Estimates from a network trained on simulations for materials that may not exist (not simulated directly)

orthorhombic In₂Mg (Pnma) by ML-r2SCAN -> enthalpy of formation -0.06 eV/atom